Estimated by a model fitted to DFT

ML-predicted r2SCAN+rVV10 predicts that I41md NbAs(001) on P-3m1 Pr2O2S(01-11) (remark: this method failed a lab check: work of separation) has a work of interfacial separation of 1.63 J/m².
ML-predicted r2SCAN+rVV10 gives a cubic BaNbO$_3$(100)/cubic TiNiSn(110) junction (remark: this method failed a lab check: work of separation) a work of interfacial separation of 2.03 J/m².
ML-predicted r2SCAN+rVV10 gives Pnma LaFeO3(110) on R-3m CaCN2(01-12) a work of interfacial separation of 0.84 J/m².
ML-predicted r2SCAN+rVV10 gives Cmcm BaZnOS(110) on R-3m Th3N4(0001) a work of interfacial separation of 1.66 J/m².
ML-predicted r2SCAN+rVV10 gives a cubic LaTe(100)/tetragonal TaP(103) junction a work of interfacial separation of 1.71 J/m².
ML-predicted r2SCAN+rVV10 predicts that F-43m GaSb(110) on Fm-3m KBr(100) has a work of interfacial separation of 0.16 J/m².
ML-predicted r2SCAN+rVV10 gives P63/mmc Co(0001) on P63/mmc Na3P(10-10) (remark: this method failed a lab check: work of separation) a work of interfacial separation of 0.68 J/m².
ML-predicted r2SCAN+rVV10 predicts that a fcc Cu(110)/orthorhombic PtSi(101) junction has a work of interfacial separation of 2.87 J/m².
ML-predicted r2SCAN+rVV10 gives a cubic SrS(100)/orthorhombic PbBr$_2$(100) junction a work of interfacial separation of 0.59 J/m².
ML-predicted r2SCAN+rVV10 gives P21/c Co2Al9(001) on Fm-3m PbSe(100) (remark: this method failed a lab check: work of separation) a work of interfacial separation of 1.17 J/m².
ML-predicted r2SCAN+rVV10 predicts that a tetragonal NbAs(001)/orthorhombic Cd$_2$GeAs$_4$(001) junction (remark: this method failed a lab check: work of separation) has a work of interfacial separation of 2.52 J/m².
ML-predicted r2SCAN+rVV10 predicts that a tetragonal TiSb$_2$(101)/hexagonal PrBr$_3$(11$\bar{2}$0) junction (remark: this method failed a lab check: work of separation) has a work of interfacial separation of 0.38 J/m².
ML-predicted r2SCAN+rVV10 gives an α-MoB(001)/orthorhombic PtGeSe(010) junction (remark: this method failed a lab check: work of separation) a work of interfacial separation of 1.65 J/m².
ML-predicted r2SCAN+rVV10 gives a cubic TiC(100)/trigonal PtS$_2$(0001) junction (remark: this method failed a lab check: work of separation) a work of interfacial separation of 0.74 J/m².
ML-predicted r2SCAN+rVV10 gives Pd(001) bonded to B-terminated aluminium diboride-structured NbB$_2$(0001) (remark: this method has passed no lab check, and failed one on pairs that react) a work of separation (WoS) of 4.26 J/m².
ML-predicted r2SCAN+rVV10 gives an orthorhombic Cr$_3$C$_2$(001)/orthorhombic CaZrO$_3$(100) junction (remark: this method failed a lab check: work of separation) a work of interfacial separation of 2.29 J/m².
ML-predicted r2SCAN+rVV10 gives a monoclinic NbSe$_3$(001)/fcc Au(100) junction a work of interfacial separation of 1.05 J/m².
ML-predicted r2SCAN+rVV10 gives Ce(001) bonded to N-terminated TaN(11$\bar{2}$1) (ε-TaN type) (remark: this method has passed no lab check, and failed one on pairs that react) a work of separation (WoS) of 3.52 J/m².
ML-predicted r2SCAN+rVV10 predicts that Ibam Ba2ZnBi2(110) on R-3m Ba2NF(0001) has a work of interfacial separation of 0.66 J/m².
ML-predicted r2SCAN+rVV10 predicts that a TiSi$_2$(010) [Fddd]/monoclinic Pt$_3$Si(11$\bar{1}$) junction has a work of interfacial separation of 3.78 J/m².
ML-predicted r2SCAN+rVV10 gives a hexagonal Ru(10$\bar{1}$0)/orthorhombic CoGe$_2$(201) junction a work of interfacial separation of 3.92 J/m².
ML-predicted r2SCAN+rVV10 predicts that a hexagonal PtSb(10$\bar{1}$0)/tetragonal FePt(001) junction has a work of interfacial separation of 2.8 J/m².
ML-predicted r2SCAN+rVV10 gives a cubic HfB$_{12}$(111)/trigonal Ti$_2$O(0001) junction a work of interfacial separation of 8.82 J/m².
ML-predicted r2SCAN+rVV10 gives a rock-salt LiH(100)/cubic SrTiO$_3$(100) junction a work of interfacial separation of 1.55 J/m².